Estimated by a model fitted to DFT

Formula, Case, Theory, Remark, Result
polar orthorhombic HfO2, substitutional Lu on the Hf sublattice beside C replacing an O atom, ML-estimated HSE06, shallow levels aren't counted, energy of the +3/+2 transition above the valence band top 3.01 eV
zinc-blende SiC, O replacing a C atom paired with a Na interstitial, surrogate HSE06, shallow levels aren't counted, position of the +2/+1 level above the VBM 1.21 eV